Estimated by a model fitted to DFT

According to estimated r²SCAN+rVV10, I4/mcm Zr2Si(211) on Fm-3m Au(111) has a work of separation of 3.14 J/m².
At the estimated r²SCAN+rVV10 level, cubic NbRuSb(110) grown on orthorhombic OsSb$_{2}$(010) shows a work of separation of 2.14 J/m².
At the estimated r²SCAN+rVV10 level, cubic CuS$_{2}$(100) grown on tetragonal AlInAs$_{2}$(001) [zincblende (100)] (remark: this method failed a lab check: work of separation) shows a work of separation of 0.66 J/m².
According to estimated r²SCAN+rVV10, Pnma SrNbO3(010) on Pnnm RuP2(101) (remark: this method failed a lab check: work of separation) has a work of separation of 2.18 J/m².
According to estimated r²SCAN+rVV10, orthorhombic YCuS$_{2}$(100) grown on tetragonal Sr$_{2}$TiO$_{4}$(001) has a work of separation of 0.51 J/m².
According to estimated r²SCAN+rVV10, trigonal SiO$_{2}$(01$\bar{1}$1) grown on cubic RuSi(110) has a work of separation of 1.56 J/m².
According to estimated r²SCAN+rVV10, rhombohedral Ti$_{2}$O$_{3}$(0001) grown on TaN(10$\bar{1}$0) [P$\bar{6}$2m] has a work of separation of 3.46 J/m².
At the estimated r²SCAN+rVV10 level, hexagonal Cr$_{2}$AlC(0001) grown on tetragonal GdVO$_{4}$(100) (remark: this method failed a lab check: work of separation) shows a work of separation of 1.78 J/m².
At the estimated r²SCAN+rVV10 level, I4/mmm Gd2BiO2(101) on Pm-3m ScPt3(110) shows a work of separation of 2.28 J/m².
At the estimated r²SCAN+rVV10 level, Pd(001) on W2B(101) (CuAl2 structure) (remark: this method has passed no lab check, and failed one on pairs that react) shows a work of separation of 5.09 J/m².
At the estimated r²SCAN+rVV10 level, hexagonal Ti$_{3}$AlC$_{2}$(0001) grown on hexagonal Sm(0001) shows a work of separation of 2.91 J/m².
According to estimated r²SCAN+rVV10, cubic SrF$_{2}$(111) grown on tetragonal AgInSe$_{2}$(110) has a work of separation of 0.33 J/m².
At the estimated r²SCAN+rVV10 level, trigonal Pr$_{2}$O$_{3}$(0001) grown on rhombohedral MgTiO$_{3}$(0001) shows a work of separation of 1.23 J/m².
At the estimated r²SCAN+rVV10 level, tetragonal K$_{2}$HgO$_{2}$(001) grown on cubic ZnSe(100) shows a work of separation of 0.71 J/m².
At the estimated r²SCAN+rVV10 level, cubic RuSe$_{2}$(100) grown on rhombohedral CuAlO$_{2}$(01$\bar{1}$2) shows a work of separation of 0.79 J/m².
At the estimated r²SCAN+rVV10 level, Pnnm PtGe2(110) on F-43m InAs(100) (remark: this method failed a lab check: work of separation) shows a work of separation of 1.52 J/m².
According to estimated r²SCAN+rVV10, orthorhombic W$_{2}$C(010) grown on tetragonal FeNi(001) has a work of separation of 5.1 J/m².
According to estimated r²SCAN+rVV10, rhombohedral PtCoO$_{2}$(01$\bar{1}$2) grown on tetragonal AgInS$_{2}$(101) (remark: this method failed a lab check: work of separation) has a work of separation of 1.32 J/m².
According to estimated r²SCAN+rVV10, Cmcm NiB(010) on I4/mmm Sr4P2O(101) (remark: this method failed a lab check: work of separation) has a work of separation of 1.35 J/m².
According to estimated r²SCAN+rVV10, cubic LaH$_{2}$(111) grown on hexagonal Sc$_{2}$O$_{2}$S(0001) (remark: this method failed a lab check: work of separation) has a work of separation of 0.9 J/m².
According to estimated r²SCAN+rVV10, P-3m1 NiTe2(0001) on Fm-3m Pd(100) has a work of separation of 2.42 J/m².
According to estimated r²SCAN+rVV10, cubic HgPo(110) grown on trigonal Sb$_{2}$Te(0001) has a work of separation of 0.5 J/m².
According to estimated r²SCAN+rVV10, Ti(0001) on top of corundum-type Al$_{2}$O$_{3}$(11$\bar{2}$0) (remark: this method failed a lab check: a work of adhesion's change between two substrates) has a work of separation of 2.73 J/m².
According to estimated r²SCAN+rVV10, monoclinic CuAl(11$\bar{2}$) grown on HfO$_{2}$(110) [Pca2$_{1}$] (remark: this method failed a lab check: work of separation) has a work of separation of 1.84 J/m².
According to estimated r²SCAN+rVV10, V(110) on LaInO3(010) (orthorhombic perovskite structure) (remark: this method failed a lab check: a work of adhesion's change between two substrates) has a work of separation of 3.91 J/m².
According to estimated r²SCAN+rVV10, cubic VIr$_{3}$(111) grown on cubic BN(111)B (remark: this method failed a lab check: work of separation) has a work of separation of 3.14 J/m².
According to estimated r²SCAN+rVV10, cubic NdZn(100) grown on cubic FeNi$_{3}$(100) has a work of separation of 4.18 J/m².
At the estimated r²SCAN+rVV10 level, hexagonal TaGe$_{2}$(0001) grown on rhombohedral CaCO$_{3}$(0001) (remark: this method failed a lab check: work of separation) shows a work of separation of 0.93 J/m².
According to estimated r²SCAN+rVV10, cubic LaMg(100) grown on cubic NdCd(110) has a work of separation of 1.7 J/m².
According to estimated r²SCAN+rVV10, cubic ScS(100) grown on orthorhombic OsP$_{2}$(101) (remark: this method failed a lab check: work of separation) has a work of separation of 2.16 J/m².
According to estimated r²SCAN+rVV10, cubic Li(110) grown on hexagonal Nb$_{4}$AlC$_{3}$(0001) has a work of separation of 2.17 J/m².
At the estimated r²SCAN+rVV10 level, cubic HfMo$_{2}$(111) grown on hexagonal WS$_{2}$(0001) (remark: this method failed a lab check: work of separation) shows a work of separation of 1.95 J/m².